Surrogate-model predictions

Within ML-predicted r2SCAN, silver migration by the interstitial mechanism in HfO2 [P21/c] (monoclinic, charge 0) is found to have a rate-limiting migration barrier of 2.13 eV. Within ML-HSE06, substitutional Fe on the Al sublattice next to Re replacing an Al atom in wurtzite AlN is found to have a binding energy of the +1 complex of 0.41 eV. Within estimated HSE06, one Li atom in place of a host C atom as a nearest neighbour of the B-on-Si substitution in 4H-SiC is found to have a binding energy for all-neutral constituents of 2.99 eV.